## CrSiSeSO10 [P21/c, No. 14]
ML-r2SCAN+rVV10 results
bulk modulus B: 39.8 GPa

## sodium barium arsenide (Na4BaAs2) [R-3m, No. 166]
ML-r2SCAN+rVV10 results
bulk modulus B: 29.2 GPa

## Ba4ZnPdAu12C2 [R-3m, No. 166]
ML-DFT-r2SCAN results
bulk modulus B: 81 GPa

## B2 DyMg
ML-DFT-r2SCAN results
bulk modulus B: 44.7 GPa

## magnesium antimonide (Mg5Sb8) [Pm, No. 6]
ML-r2SCAN+rVV10 results
bulk modulus B: 37.3 GPa

## Ag16Ca15TaSb24Se8 [P1, No. 1]
ML-r2SCAN+rVV10 results
bulk modulus B: 54 GPa

## Sc3Ni2 [P-1]
ML-DFT-r2SCAN results
bulk modulus B: 85 GPa

## Ni8Zn6Te [P4/mmm]
ML-DFT-PBEsol results
bulk modulus B: 159 GPa

## Ba4Ni3IrRh6 intermetallic [Pmmm, No. 47]
ML-DFT-r2SCAN results
bulk modulus B: 94 GPa

## BiSbSe3 [Pnma, No. 62]
ML-r2SCAN+rVV10 results
bulk modulus B: 28.1 GPa

## Sr3AgHClF3 [I-4, No. 82]
ML-DFT-r2SCAN results
bulk modulus B: 42.3 GPa

## SrIn2SnP2Au4 [P-31m, No. 162]
ML-DFT-r2SCAN results
bulk modulus B: 72 GPa

## HfZr3Sn4 [Pm]
ML-DFT-r2SCAN results
bulk modulus B: 104 GPa

## Ce2Re3Si5 [P4/mnc]
ML-DFT-r2SCAN results
bulk modulus B: 167 GPa

## zirconium titanium selenide (ZrTiSe) [P4/nmm, No. 129]
ML-DFT-r2SCAN results
bulk modulus B: 93 GPa

## LaIn3O6 [P212121]
ML-DFT-r2SCAN results
bulk modulus B: 151 GPa

## NiRuIr4 intermetallic [Pmmm, No. 47]
ML-DFT-r2SCAN results
bulk modulus B: 337 GPa

## LiLaTa7Ga3N16 [P2/c]
ML-DFT-r2SCAN results
bulk modulus B: 173 GPa

## Cu2ZnSiTe2Se2 [C2, No. 5]
ML-r2SCAN+rVV10 results
bulk modulus B: 67 GPa

## Y4Bi2TeSe6S2 [C2, No. 5]
ML-DFT-r2SCAN results
bulk modulus B: 38.0 GPa

## MoRh4Ir intermetallic [Cmmm, No. 65]
ML-DFT-r2SCAN results
bulk modulus B: 304 GPa

## TiCrGa6 intermetallic [P4/mmm, No. 123]
ML-DFT-r2SCAN results
bulk modulus B: 102 GPa

## Sb5Te19W10 [I4/m]
ML-r2SCAN+rVV10 results
bulk modulus B: 59 GPa

## hafnium tungsten oxide (HfW6O12) [R-3, No. 148]
ML-DFT-r2SCAN results
bulk modulus B: 139 GPa